Estimates for ideal, clean interfaces

Crystal	Method	Remark	Result
Fm-3m ZrC(100) on Pnnm FeSe2(010)	ML-estimated r2SCAN+rVV10	this method failed a lab check: work of separation	work of interfacial separation 0.92 J/m²
film of V8N(110) (P4_2/mnm) on Ba3TiS5(001) (I4/mcm)	ML-estimated r2SCAN+rVV10	this method failed a lab check: work of separation	work of interfacial separation 1.53 J/m²
film of PaIr3(110) (Pm-3m) on PbTiO3(100) (P4mm)	ML-estimated r2SCAN+rVV10	this method failed a lab check: work of separation	work of interfacial separation 2.24 J/m²
film of TiB2(10-11) (P6/mmm) on LaGa2(10-12) (P6/mmm)	ML-estimated r2SCAN+rVV10	-	work of interfacial separation 2.2 J/m²
film of IrSi(101) (Pnma) on LaS(100) (Fm-3m)	ML-estimated r2SCAN+rVV10	-	work of interfacial separation 2.23 J/m²
C2/m NbAs2(20-1) on Fm-3m Co2FeAl(111)	ML-estimated r2SCAN+rVV10	-	work of interfacial separation 3.09 J/m²
film of TaN(10-11) (P-62m) on AlB2(0001) (P6/mmm)	ML-estimated r2SCAN+rVV10	-	work of interfacial separation 2.94 J/m²
film of IrGe4(10-11) (P3_121) on Sr2Ta2O7(010) (Cmcm)	ML-estimated r2SCAN+rVV10	this method failed a lab check: work of separation	work of interfacial separation 0.54 J/m²
Sr(001) on Si-terminated W5Si3(110)	ML-estimated r2SCAN+rVV10	this method has passed no lab check, and failed one on pairs that react	work of separation (WoS) 1.69 J/m²
film of Fe2B(101) (I4/mcm) on Lu(0001) (P6_3/mmc)	ML-estimated r2SCAN+rVV10	-	work of interfacial separation 3.8 J/m²
film of ZrSi(001) (Cmcm) on TaON(111) (P2_1/c)	ML-estimated r2SCAN+rVV10	this method failed a lab check: work of separation	work of interfacial separation 1.95 J/m²
film of CoB(110) (Pnma) on Li2PdO2(001) (Immm)	ML-estimated r2SCAN+rVV10	this method failed a lab check: work of separation	work of interfacial separation 1.67 J/m²
film of Y2C3(110) (I-43d) on Sr3SiO(001) (Pnma)	ML-estimated r2SCAN+rVV10	this method failed a lab check: work of separation	work of interfacial separation 1.97 J/m²
Pt(111) on MgTiO3(0001)	ML-estimated r2SCAN+rVV10	this method failed a lab check: a work of adhesion's change between two substrates	work of separation (WoS) 1.01 J/m²
film of Cr3C2(001) (Pnma) on BaWO4(001) (I4_1/a)	ML-estimated r2SCAN+rVV10	this method failed a lab check: work of separation	work of interfacial separation 1.68 J/m²
film of NiB(111) (Cmcm) on AlF3(01-12) (R-3c)	ML-estimated r2SCAN+rVV10	this method failed a lab check: work of separation	work of interfacial separation 0.24 J/m²
film of AlPO4(10-10) (P3_121) on BiVO4(010) (Pbcn)	ML-estimated r2SCAN+rVV10	-	work of interfacial separation 0.91 J/m²
film of Ti3AlC(110) (Pm-3m) on VB2(10-11) (P6/mmm)	ML-estimated r2SCAN+rVV10	-	work of interfacial separation 4.56 J/m²
film of Cu3Al(001) (Pmmn) on Ru4Si3(001) (Pnma)	ML-estimated r2SCAN+rVV10	-	work of interfacial separation 4.13 J/m²
film of NbB(010) (Cmcm) on ZrRu(100) (Pm-3m)	ML-estimated r2SCAN+rVV10	-	work of interfacial separation 6.84 J/m²
Al3Sc(111) on CdF2(110)	ML-estimated r2SCAN+rVV10	this method failed a lab check: a work of adhesion's change between two substrates	work of separation (WoS) 1.54 J/m²
film of Zr(10-10) (P6_3/mmc) on Ag2F(10-10) (P-3m1)	ML-estimated r2SCAN+rVV10	-	work of interfacial separation 3.97 J/m²
film of MgSe2(110) (Pa-3) on C(111) (Fd-3m)	ML-estimated r2SCAN+rVV10	-	work of interfacial separation 2.11 J/m²
film of Sr3SiO(010) (Pnma) on Cs2ZrCl6(100) (Fm-3m)	ML-estimated r2SCAN+rVV10	-	work of interfacial separation 0.59 J/m²